Estimated by a model fitted to DFT

Q: What does ML-r²SCAN+rVV10 give for Mg(0001) on IrO2(110) (rutile structure) (remark: this method has passed no lab check, and failed one on pairs that react)?
A: The ideal work of separation is 3.58 J m-2.

Task: estimate the ML-r²SCAN+rVV10 result for P-42m AgIn5Se8(001) on P4/nmm LaOCl(001).
Answer: ideal work of separation 0.42 J m-2